Estimates, from a fitted model

compound | ML-estimated energy gap [eV]
AlZn2AgS4: 3.25
R-3m AgPrS1.8Se0.2: 2.04
Mg0.999Sn0.001Te: 3.60
YbMn2Bi2: 0.18
Cs6Te4Co: 1.98
Pr0.02Dy0.98In3S6: 1.18
HfSb2S6: 1.56
CeSc3SI9O28: 4.07